Values estimated by a neural network for materials that may not exist

F on S's site in Mg2HgCdS4 [I-42m] (in the growth that favours it most) was studied in ML-r2SCAN with HSE06 band edges (remark: further charges may be stable), where its defect formation energy E^f for a mid-gap Fermi level equals 1.17 eV.
H at an interstitial site (H_i) in AlN [F-43m] (growth conditions most conducive to defect formation) was studied in ML-r2SCAN with HSE06 band edges (remark: further charges may be stable), where its defect formation energy E^f for a mid-gap Fermi level equals 1.90 eV.
Within ML-r2SCAN with HSE06 band edges, La replacing Th (La_Th) in cotunnite-type ThO2 (growth conditions most conducive to defect formation) (remark: further charges may be stable) is found to have a defect formation energy E^f for a mid-gap Fermi level of -0.51 eV.
Within an ML model of the study of a defect (r2SCAN, against HSE06's band edges), Mn replacing Ta (Mn_Ta) in YTaO4 [P2/c] (remark: further charges may be stable) is found to have a ΔEf of the defect at midgap under optimal growth conditions for its formation of 0.55 eV.
Ge replacing P (Ge_P) in SrP3 [C2/m] (growth conditions most conducive to defect formation) was studied in ML-r2SCAN with HSE06 band edges (remark: further charges may be stable), where its defect formation energy E^f for a mid-gap Fermi level equals 0.53 eV.
Sc replacing Mg (Sc_Mg) in BaMg2Sb2 [P-3m1] (growth conditions most conducive to defect formation) was studied in ML-r2SCAN+rVV10 with HSE06 band edges (remark: further charges may be stable), where its defect formation energy E^f for a mid-gap Fermi level equals 0.32 eV.
Within an ML model of the study of a defect (r2SCAN, against HSE06's band edges, with one trapped carrier's self-interaction removed), Al on Si's site in Mg2SiO4 [Pnma] (remark: further charges may be stable) is found to have a ΔEf of the defect at midgap under optimal growth conditions for its formation of 0.35 eV.
Al on Mg's site in SrMg2N2 [P-3m1] (in the growth that favours it most) was studied in ML-r2SCAN with HSE06 band edges (remark: further charges may be stable), where its defect formation energy E^f for a mid-gap Fermi level equals 0.09 eV.
Mg at an interstitial site (Mg_i) in Cd3Se2S [Cc] was studied in an ML model of the study of a defect (r2SCAN+rVV10, against HSE06's band edges) (remark: further charges may be stable), where its ΔEf of the defect at midgap under optimal growth conditions for its formation equals 0.57 eV.
Interstitial Mg in Zn2As2O7 [C2/c] (in the growth that favours it most) was studied in ML-r2SCAN with HSE06 band edges (remark: further charges may be stable), where its defect formation energy E^f for a mid-gap Fermi level equals 1.04 eV.
Ru replacing Al (Ru_Al) in GaAlSe2 [P-6m2] (growth conditions most conducive to defect formation) was studied in ML-r2SCAN+rVV10 with HSE06 band edges (remark: further charges may be stable), where its defect formation energy E^f for a mid-gap Fermi level equals 2.29 eV.
V on Sc's site in ScGa3N4 [Cm] (in the growth that favours it most) was studied in ML-r2SCAN with HSE06 band edges (remark: further charges may be stable), where its defect formation energy E^f for a mid-gap Fermi level equals -0.76 eV.
Antisite Li on the Ta sublattice (Li_Ta) in Li2TaNbO6 [R3] was studied in an ML model of the study of a defect (r2SCAN, against HSE06's band edges) (remark: further charges may be stable), where its ΔEf of the defect at midgap under optimal growth conditions for its formation equals 3.25 eV.
Within ML-r2SCAN+rVV10 with HSE06 band edges, I replacing Te (I_Te) in YCuTe2 [P3m1] (growth conditions most conducive to defect formation) (remark: further charges may be stable) is found to have a defect formation energy E^f for a mid-gap Fermi level of 1.03 eV.
Sb replacing Te (Sb_Te) in Y2Mn2Te5 [Immm] (growth conditions most conducive to defect formation) was studied in ML-r2SCAN+rVV10 with HSE06 band edges (remark: further charges may be stable), where its defect formation energy E^f for a mid-gap Fermi level equals 1.05 eV.
Y replacing Ba (Y_Ba) in Ba3AlF9 [Pnma] (growth conditions most conducive to defect formation) was studied in ML-r2SCAN with HSE06 band edges (remark: further charges may be stable), where its defect formation energy E^f for a mid-gap Fermi level equals -1.39 eV.